Approximate values from a learned model for known or invented materials (not calculations):

- amorphous Te-Zr-Ti-Hf-O (cation ratio Te:Zr:Ti:Hf = 67:21:10:2): ML-r²SCAN with HSE06's shift (remark: a learned potential made the glass; this method failed a lab check) estimated Tauc bandgap E_g 3.66 eV
- amorphous BHfON (28.2 at.% B, 11 at.% Hf, 54.2 at.% O and 6.7 at.% N): ML-r²SCAN with HSE06's shift (remark: a learned potential made the glass; this method failed a lab check) estimated Tauc bandgap E_g 5.27 eV